Ga₄CuNi₂Pd₄Au (I4/mmm) by ML-DFT-r2SCAN -> energy gain of the FM state over the most stable alternative spin configuration -1 meV per magnetic atom